Surrogate-model predictions for materials that may not exist

| crystal | theory | interface energy E_int [J m⁻²] |
|---|---|---|
| LaGa2 on a SiGe(001) substrate | ML-r2SCAN meta-GGA | 0.4 |
| TiNi2Ga on a β-Ga2O3(001) substrate | ML-r2SCAN meta-GGA | 0.5 |